These calculated values have been blurred a little, so none is exact.

Here the conduction band discontinuity ΔEc (positive if higher in In₀.₅Al₀.₅P) for the AlGaAs (Al fraction 0.125)/InAlP (In fraction 0.5) heterojunction, (110) orientation, at the in-plane lattice constant of GaAs is given by approximate HSE06+SOC as 0.22 eV.
The conduction band discontinuity ΔEc (positive if higher in β-Al₁.₂₅In₀.₂₅Ga₀.₅O₃) that approximate dielectric-dependent hybrid+SOC assigns to the β-(Al₀.₃₇₅Ga₀.₆₂₅)₂O₃/β-Al₁.₂₅In₀.₂₅Ga₀.₅O₃ heterojunction, (010) orientation, at the in-plane lattice constant of β-Al₀.₇₅Ga₁.₂₅O₃ is -0.09 eV.
We report the approximate HSE06+SOC conduction band discontinuity ΔEc (positive if higher in AlAs) for GaAs0.8125Sb0.1875/AlAs on Al0.875Ga0.125As(001) as 0.30 eV.
Here the conduction band discontinuity ΔEc (positive if higher in Hg₀.₄₃₇₅Mg₀.₅₆₂₅Se) for CdS0.0625Se0.9375/Hg0.4375Mg0.5625Se on GaSb(001) is given by approximate HSE06+SOC as about 0.32 eV.
Our approximate HSE06+SOC estimate of the conduction band discontinuity ΔEc (positive if higher in In₀.₂₅Ga₀.₇₅As) for the HgZnS (Hg fraction 0.375)/InGaAs (In fraction 0.25) heterojunction, (110) orientation, at the in-plane lattice constant of Ge (remark: this method failed a lab check: barrier for electrons) is 0.3 eV.
According to approximate HSE06+SOC, the conduction band discontinuity ΔEc (positive if higher in Hg₀.₁₂₅Cd₀.₃₇₅Mg₀.₅S) for the HgMgS (Hg fraction 0.5625)/Hg₀.₁₂₅Cd₀.₃₇₅Mg₀.₅S heterojunction, (001) orientation, at the in-plane lattice constant of InP equals 0.64 eV.
For the conduction band discontinuity ΔEc (positive if higher in InP) for the Zn₀.₂₅Mg₀.₇₅S₀.₁₈₇₅Se₀.₈₁₂₅/InP heterojunction, (110) orientation, at the in-plane lattice constant of InP (remark: this method failed a lab check: barrier for electrons), the approximate HSE06+SOC value is -0.5 eV.
